# Surrogate-model predictions for real and hypothetical materials

TlSrSiBr (R3m) | ML-DFT-HSE06 | estimated lowest direct bandgap including spin-orbit interaction: 1.03 eV
BiClO₂Pb (I4mm) | ML-DFT-r2SCAN | estimated lowest direct bandgap including spin-orbit interaction: 2.19 eV
C₁₈H₂₀Cl₆N₂S₂Pt (P-1) | ML-DFT-HSE06 | estimated lowest direct bandgap including spin-orbit interaction: 2.95 eV
Bi₂Ca₃S₆ (P-3) | ML-DFT-HSE06 | estimated lowest direct bandgap including spin-orbit interaction: 1.84 eV